crystal & symmetry & functional & result \\
\hline
Rb$_{3}$KAs$_{2}$O$_{5}$ & Cm, #8 & ML-HSE06 & optical dielectric constant 2.65 \\
SrB$_{5}$O$_{7}$F$_{3}$ & Cmc2$_{1}$, #36 & ML-r2SCAN & clamped-ion permittivity ε$_{∞}$ computed with the r2SCAN functional 2.27 \\
Zr$_{3}$OS$_{5}$ & R3m, #160 & ML-r2SCAN & clamped-ion permittivity ε$_{∞}$ computed with the r2SCAN functional 7.68 \\
ThCr2Si2S2O16 & P2 & ML-HSE06, on the structure from r²SCAN+rVV10 & HSE06 electronic dielectric constant 3.11 \\
Ba$_{5}$SrO$_{6}$ & C2/m, #12 & ML-r2SCAN & optical dielectric constant 3.90 \\
Ta$_{2}$ZnSiGeS$_{8}$ & I-4, #82 & ML-HSE06 & optical dielectric constant 7.92 \\
BaTe3O7 & P21/c & ML-r2SCAN & clamped-ion permittivity ε$_{∞}$ computed with the r2SCAN functional 4.06 \\
AgAu4I5 & C2 & ML-r2SCAN & clamped-ion permittivity ε$_{∞}$ computed with the r2SCAN functional 5.29 \\
V$_{2}$Zn$_{8}$Ge$_{2}$S$_{11}$O & P2$_{1}$/m, #11 & ML-r²SCAN and r²SCAN+rVV10 & optical dielectric constant 6.77 \\
Li$_{2}$PbGeSe$_{3}$ & R3m, #160 & ML-r2SCAN & clamped-ion permittivity ε$_{∞}$ computed with the r2SCAN functional 11.7 \\
Sr$_{2}$Ca$_{3}$Nb$_{2}$O$_{9}$ & P-6m2, #187 & ML-r2SCAN & optical dielectric constant 4.69 \\
K3AcCdSiTe3Se3 & P-4m2, no. 115 & ML-r2SCAN & clamped-ion permittivity ε$_{∞}$ computed with the r2SCAN functional 5.39 \\
PoO(PO$_{4}$) & Pna2$_{1}$, #33 & ML-HSE06 & optical dielectric constant 4.05 \\
CaRh$_{2}$O$_{4}$ & Cmcm, #63 & ML-r2SCAN & optical dielectric constant 8.5 \\
MgNiZrO$_{4}$ & Imma, #74 & ML-r²SCAN+U and HSE06 & optical dielectric constant 3.74 \\
MnIn(BO$_{3}$)$_{2}$ & P-1, #2 & ML-r²SCAN+U and HSE06 & optical dielectric constant 3.75 \\